| compound | space group | functional | estimated band gap E_g [eV] |
|---|---|---|---|
| Ba4Y2Cu6NiO15 | P222 | ML-DFT-r2SCAN | 0.00 |
| Sr₃Eu₅Zn₂ | #5 | ML-DFT-r2SCAN | 0.00 |
| CH₃OSCl | #14 | ML-r2SCAN+rVV10 | 3.27 |
| BaIr₃Ge₂ | #191 | ML-DFT-r2SCAN | 0.00 |
| La₂Sc₃Ni₅ | #194 | ML-DFT-r2SCAN | 0.00 |
| TlMgSeCl | #160 | ML-r2SCAN+rVV10 | 2.07 |
| Mg₄Sc₂Zn₃P₂Pt₁₀ | #189 | ML-DFT-r2SCAN | 0.00 |
| La₆ZnIn | #139 | ML-DFT-r2SCAN | 0.00 |